Throughout this document, values are a machine-learned model's estimates of what the named functional would produce, not calculations or measurements. Some random noise has been added.

The estimated HSE06 total binding energy (fully separated minus clustered, neutral charge states throughout) for the Be2GaV cluster in Ge is 1.81 eV.
The estimated HSE06 functional places the pair dissociation energy (energy needed to split the neutral pair into isolated neutral defects) for a single Ge atom replacing Si as a nearest neighbour of Ru substituting for Si in silicon at -0.03 eV.
What does estimated HSE06 give for the binding energy (cost of moving the two defects far apart, all species neutral) of the Si vacancy immediately neighbouring Be at a site normally held by Ge in SiGe, ordered as zinc blende (the real alloy is random)? 1.4 eV.
System: an interstitial Co atom and an extra C atom between lattice sites in adjacent positions in the germanium lattice; functional: estimated HSE06; binding energy (separated minus paired, all defects neutral): 1.6 eV.
Estimated HSE06 cumulative binding energy for the Se2PV cluster in germanium (remark: all defects neutral): 5.9 eV.
Turning to a complex of Sn at a site normally held by Si and the Cd-on-Si substitution at nearest-neighbour separation in silicon, the estimated HSE06 pairing energy (isolated neutral defects minus neutral pair, positive if bound) amounts to 0.2 eV.
Using estimated HSE06, we find that the neutral binding energy (referenced to the two isolated neutral defects, positive if pairing is favoured) for substitutional Cr on the Ge site with a single Li atom replacing Ge as its nearest neighbour in SiGe, ordered as zinc blende (the real alloy is random) is about 1.0 eV.
Method: estimated HSE06; property: binding energy (drop in energy from two distant neutral defects to one neutral pair); structure: Cl at an interstitial site immediately neighbouring a single Cl interstitial in Si (Fd-3m); value: 0.3 eV.
Using estimated HSE06, we find that the cluster binding energy (isolated neutral vacancy and dopants minus the neutral cluster) for a dopant-vacancy complex of composition Bi2B2V in germanium is 3.30 eV.
For reference, the estimated HSE06 neutral-state binding energy for a pair of adjacent defects in SiGe, ordered as zinc blende (the real alloy is random) comprising Mn on the Si sublattice and an extra Co atom between lattice sites is 1.9 eV.
